Estimated by a model fitted to DFT

With surrogate HSE06, we obtain for the Zn_{C}–Al_{Si} center in 3C-silicon carbide in #216 (remark: shallow levels aren't counted) an E(-/2-) - E_VBM of 1.85 eV.

Calculations on the Oᵢ–Fᵢ center in baddeleyite (zirconium dioxide) with ML-predicted HSE06 (remark: shallow levels aren't counted) yield an E(+/-) - E_VBM of 1.48 eV.